Machine-learning estimates, not calculations

Calculations on the chromium–lithium complex (Cr_i–Li_Ge) in quartz-type germanium dioxide with surrogate HSE (remark: shallow levels aren't counted) yield a transition level ε(0/+1) measured from the VBM of 2.1 eV.

With estimated HSE, we obtain for Mg on Hf's site next to interstitial vanadium (V, which isn't a vacancy) in monoclinic HfO2 in P21/c (remark: shallow levels aren't counted) a transition level ε(−3/−2) measured from the VBM of 5.46 eV.

With estimated HSE, we obtain for N on O's site next to W on Zr's site in HfZrO4 in Pc (an ordered alloy) (remark: shallow levels aren't counted) a transition level ε(−5/−4) measured from the VBM of 5.56 eV.

Calculations on the oxygen–yttrium complex (O_i–Y_Ga) in InGaZnO4 (IGZO) in P2/m, #10 (alloy in an ordered configuration) with ML-predicted HSE (remark: shallow levels aren't counted) yield a transition level ε(0/+1) measured from the VBM of 0.8 eV.

Calculations on the magnesium–germanium complex (Mg_Si–Ge_Si) in 3C-silicon carbide in F-43m, #216 with surrogate HSE (remark: shallow levels aren't counted) yield a transition level ε(0/+1) measured from the VBM of 0.15 eV.

With ML-estimated HSE, we obtain for the indium–calcium complex (In_Zr–Ca_Zr) in m-zirconia (remark: shallow levels aren't counted) a transition level ε(−3/−1) measured from the VBM of 1.67 eV.

Calculations on the palladium–gold complex (Pd_Si–Au_Si) in Si (silicon) with surrogate HSE (remark: shallow levels aren't counted) yield a transition level ε(0/+1) measured from the VBM of 0.33 eV.

With ML-estimated HSE, we obtain for the nickel–barium complex (Ni_i–Ba_Y) in C-type yttrium oxide (remark: shallow levels aren't counted) a transition level ε(+2/+3) measured from the VBM of 0.15 eV.

With ML-HSE, we obtain for the antimony–calcium complex (Sb_Sn–Ca_Sn) in cassiterite (tin dioxide) (remark: shallow levels aren't counted) a transition level ε(0/+1) measured from the VBM of 0.49 eV.

Calculations on the chlorine–tin complex (Cl_i–Sn_Al) in α-alumina with ML-predicted HSE (remark: shallow levels aren't counted) yield a transition level ε(+1/+2) measured from the VBM of 2.75 eV.

Calculations on the beryllium–beryllium complex (Be_i–Be_In) in bixbyite indium oxide in Ia-3, #206 with ML-HSE (remark: shallow levels aren't counted) yield a transition level ε(+1/+2) measured from the VBM of 0.27 eV.

Calculations on the beryllium–vacancy complex (Be_i–V_O) in ZnO (zinc oxide) with ML-HSE (remark: shallow levels aren't counted) yield a transition level ε(+2/+4) measured from the VBM of 0.69 eV.